Task: estimate the ML-r2SCAN+rVV10 result for orthorhombic SrSi₆N₈ (010) with a high-temperature BaSiO₃ (001) overlayer (remark: this method failed a lab check).
Answer: W_sep 1.47 J m-2

Task: estimate the ML-r2SCAN+rVV10 result for ferroelectric orthorhombic HfO₂ (110) with a tetragonal WB (001) overlayer, fit 3 (remark: this method failed a lab check).
Answer: W_sep 1.87 J m-2